At the ML-r2SCAN meta-GGA level, NdCo4Al8 (I4/mmm) shows a shear modulus of elasticity of 89 GPa.
At the ML-r2SCAN meta-GGA level, Ti4Be4Si19 (#218) shows a shear modulus of elasticity of 80 GPa.
According to ML-r²SCAN+rVV10, C16H12N6O2 (P21/c) has a shear modulus of elasticity of 6 GPa.
At the ML-r²SCAN+rVV10 level, RbMg3I7 (#12) shows a shear modulus of elasticity of 8 GPa.
According to ML-r2SCAN meta-GGA, ordered Sn0.75Si0.25 (#221) has a shear modulus of elasticity of 23 GPa.
At the ML-r2SCAN meta-GGA level, Sc2CoCuMg4 (#38) shows a shear modulus of elasticity of 28 GPa.
At the ML-r²SCAN+U level, Ba4Os3O10 (C2/m) shows a shear modulus of elasticity of 54 GPa.
According to ML-r²SCAN+rVV10, Zr5Sn2Te2 (Cmce) has a shear modulus of elasticity of 48 GPa.